ML estimates for materials that may not exist (not simulated directly)

At the ML-r2SCAN with HSE06 band edges level, P substituting for O (PO) in LaBiCu2O2Se2 [#99] (in the growth regime where the defect forms most readily) (remark: further charges may be stable) shows a midgap formation energy of 4.00 eV.

According to ML-r2SCAN+rVV10 with HSE06 band edges, Cr substituting for As (CrAs) in BaSr2As2 [#164] (in the growth regime where the defect forms most readily) (remark: further charges may be stable) has a midgap formation energy of 1.86 eV.

According to ML-r2SCAN+rVV10 with HSE06 band edges, Sc substituting for Y (ScY) in BaYAgSe3 [#63] (in the growth regime where the defect forms most readily) (remark: further charges may be stable) has a midgap formation energy of 0.19 eV.

According to ML-r2SCAN with HSE06 band edges, Ge substituting for As (GeAs) in BeAs [#61] (in the growth regime where the defect forms most readily) (remark: further charges may be stable) has a midgap formation energy of 0.72 eV.

According to an ML model of the study of a defect (r2SCAN, against HSE06's band edges, with one trapped carrier's self-interaction removed), Ga substituting for Zr (GaZr) in Ba2ZrO4 [#139] (remark: further charges may be stable) has a mid-gap defect formation energy in the most favourable chemical-potential limit of -0.16 eV.

At the ML-r2SCAN+rVV10 with HSE06 band edges level, a Be self-interstitial (Be_i) in ZnBeSe2 [#156] (in the growth regime where the defect forms most readily) (remark: further charges may be stable) shows a midgap formation energy of 2.81 eV.

At the ML-r2SCAN with HSE06 band edges level, S substituting for As (SAs) in Ca2As2O5 [#62] (in the growth regime where the defect forms most readily) (remark: further charges may be stable) shows a midgap formation energy of 2.00 eV.

At the ML-r2SCAN with HSE06 band edges level, Ti substituting for Ta (TiTa) in Sr2CoTaO6 [#225] (in the growth regime where the defect forms most readily) (remark: further charges may be stable) shows a midgap formation energy of 0.09 eV.

According to ML-r2SCAN+rVV10 with HSE06 band edges, an Au self-interstitial (Au_i) in Au3NbSe4 [#215] (in the growth regime where the defect forms most readily) (remark: further charges may be stable) has a midgap formation energy of 1.10 eV.

According to ML-r2SCAN+rVV10 with HSE06 band edges, N substituting for Se (NSe) in CuLaGeSe4 [#82] (in the growth regime where the defect forms most readily) (remark: further charges may be stable) has a midgap formation energy of 2.43 eV.

At the ML-r2SCAN+rVV10 with HSE06 band edges level, the Te vacancy (VTe) in MgCaTe2 [#129] (in the growth regime where the defect forms most readily) (remark: further charges may be stable) shows a midgap formation energy of 0.91 eV.

At the ML-r2SCAN+rVV10 with HSE06 band edges level, an O self-interstitial (O_i) in AsOF [#11] (in the growth regime where the defect forms most readily) (remark: further charges may be stable) shows a midgap formation energy of 1.01 eV.

According to an ML model of the study of a defect (r2SCAN, against HSE06's band edges), Ga on Zr's site in PbZrO3 [Pbam] (remark: further charges may be stable) has a mid-gap defect formation energy in the most favourable chemical-potential limit of 0.05 eV.

According to ML-r2SCAN with HSE06 band edges, Pr substituting for Li (PrLi) in Li2GeO3 [#36] (in the growth regime where the defect forms most readily) (remark: further charges may be stable) has a midgap formation energy of 1.46 eV.

According to ML-r2SCAN with HSE06 band edges, F substituting for S (FS) in Ag4P2S7 [#15] (in the growth regime where the defect forms most readily) (remark: further charges may be stable) has a midgap formation energy of 1.20 eV.

According to ML-r2SCAN with HSE06 band edges, V on In's site in In(SeO3)(OH) [P-1] (in the growth that favours it most) (remark: further charges may be stable) has a midgap formation energy of 0.86 eV.